# ML estimates for materials that may not exist (not simulated directly)

- CdMg$_2$Te$_3$ (Cc), neutral Te vacancy (VTe), Te-rich: ML-r2SCAN+rVV10 E$_f$ 3.2 eV
- BiMnVO$_5$ (P-1), neutral O vacancy (Vac$_{\mathrm{O}}$), O-rich: ML-r2SCAN E$_f$ 3.9 eV
- GaAsO4 (I-4), neutral As vacancy, As-rich: ML-r2SCAN+rVV10 E$_f$ 10.2 eV
- HfCa$_5$B$_5$ (C2/m), neutral Ca vacancy (VCa), Ca-rich: ML-r2SCAN E$_f$ 1.5 eV
- La$_4$Sb$_2$PN$_2$ (C2/m), neutral N vacancy (VN), N-rich: ML-r2SCAN E$_f$ 1.7 eV
- Sc$_{12}$Co$_6$Cu (Im-3), neutral Sc vacancy (VSc), Sc-rich: ML-r2SCAN E$_f$ 1.9 eV
- Hf$_2$ZnGe (P2$_1$/m), neutral Zn vacancy (VZn), Zn-rich: ML-r2SCAN E$_f$ 1.9 eV
- TiGe2O4 (Fd-3m), neutral O vacancy, O-rich: ML-r2SCAN+U E$_f$ 4.7 eV